Approximate values from a learned model for real and hypothetical materials (not simulated directly).

| Compound | Symmetry | Case | Theory | Specific surface energy [J/m^2] |
|---|---|---|---|---|
| Mg₅Zn₅Ir₅₄ (201) surface | #12 | - | ML-r2SCAN | 2.28 |
| TcMg₁₁As₂₄ (021) surface | #21 | - | ML-r2SCAN | 0.55 |
| CuAl2Rh3Te8 | R3m | (0001) surface | ML-r2SCAN | 0.40 |
| ScZrPd (001) surface | #129 | - | ML-r2SCAN | 1.35 |
| HgGe2Bi2 | Pm | (001) surface | ML-r2SCAN+rVV10 | 0.43 |
| La₅Hg₂ (111̄) surface | #15 | - | ML-PBEsol | 0.87 |
| half-Heusler NbRhSn (210) surface | - | - | ML-r2SCAN | 2.20 |
| Hf5Ge3B | P63/mcm | (10-10) surface | ML-PBEsol | 1.85 |